Machine-learning estimates, not calculations

{"formula": "2H-Se2W", "case": "Al atom occupying a W lattice site adjacent to vanadium in an interstitial position", "xc": "estimated DFT-HSE06", "binding energy Eb (positive if bound) for EF at midgap [eV]": 2.17}
{"formula": "zinc-blende SiGe", "sg": "F-43m", "case": "interstitial Be next to interstitial Fe, an ordered alloy", "xc": "surrogate DFT-HSE06", "binding energy Eb (positive if bound) for Be_i (q = +2) + Fe_i (q = 0) ⇌ (Be_i–Fe_i) (q = +2) [eV]": 0.31}
{"formula": "HfO2", "sg": "Pca21", "case": "Sn on Hf's site next to interstitial Be", "xc": "ML-estimated DFT-HSE06", "binding energy Eb (positive if bound) for Sn_Hf (q = 0) + Be_i (q = +2) ⇌ (Sn_Hf–Be_i) (q = +2) [eV]": 0.27}
{"formula": "θ-Al2O3", "case": "Ni_Al–P_Al center", "xc": "ML-DFT-HSE06", "binding energy Eb (positive if bound) for neutral defects [eV]": 3.43}
{"formula": "magnesium oxide (MgO)", "case": "As_O–C_i center", "xc": "ML-predicted DFT-HSE06", "binding energy Eb (positive if bound) for As_O (q = 0) + C_i (q = +2) ⇌ (As_O–C_i) (q = +2) [eV]": 2.05}
{"formula": "quartz-type GeO2", "case": "Y_Ge–Cl_i center", "xc": "ML-predicted DFT-HSE06", "binding energy Eb (positive if bound) for Y_Ge (q = -1) + Cl_i (q = -1) ⇌ (Y_Ge–Cl_i) (q = -2) [eV]": 0.34}
{"formula": "hexagonal La2O3", "sg": "P-3m1", "case": "La on O's site next to interstitial O", "xc": "surrogate DFT-HSE06", "binding energy Eb (positive if bound) for neutral defects [eV]": 4.01}
{"formula": "beta-Ga2O3", "sg": "C2/m", "case": "Y_Ga–Y_Ga center", "xc": "ML-estimated DFT-HSE06", "binding energy Eb (positive if bound) for Y_Ga (q = 0) + Y_Ga (q = 0) ⇌ (Y_Ga–Y_Ga) (q = 0) [eV]": -0.02}